Approximate values: calculated results with some random noise added.

The metastable acceptor level (0/-1) below E_c obtained with approximate HSE for Ge on Y's site next to interstitial H in cubic Y2O3 (Ia-3) is 1.13 eV.
If approximate r²SCAN+rVV10 with HSE06 band edges is used for the hexagonal Sc2O2S(0001)/antifluorite K2S(111) heterojunction, the resulting VBM of the film relative to the substrate is -0.4 eV.
The entry for K0.5Na0.5Ta0.75Nb0.25O3/KNbO3 on SrTiO3(001) (remark: this method failed a lab check: barrier for electrons) records the approximate dielectric-dependent hybrid+SOC CBM of the second layer relative to the first layer as about -0.57 eV.
Modelling the complex formed by F substituting for C and vanadium substituting for Si in 4H-silicon carbide with approximate HSE, one finds that the metastable donor level (+1/0) below E_c is about 2.0 eV.
The short answer is that the approximate HSE pair binding energy (positive = bound) for neutral defects for a Fe_Ga-O_N pair in α-gallium nitride is 0.87 eV.
Method: approximate r²SCAN+rVV10 with HSE06 band edges; property: Schottky barrier height for holes; structure: CsCl-type TmTl(111) on top of rhombohedral InSe(0001) (remark: this method failed a lab check: a barrier's change between two metals on one substrate; 4f levels left out); value: about 0.6 eV.
Our approximate r²SCAN estimate of the change in band lineup (Al0.5Ga0.5As minus GaAs) for In in place of Al or Ga at the interface of Al0.5Ga0.5As on GaAs(001) (0.78×10¹⁴ per cm²) is about 0.01 eV.
Method: approximate r²SCAN with HSE06 band edges; property: Schottky barrier height for holes; structure: ScFe2 on Ge(001) (remark: this method failed its lab check); value: about 0.52 eV.
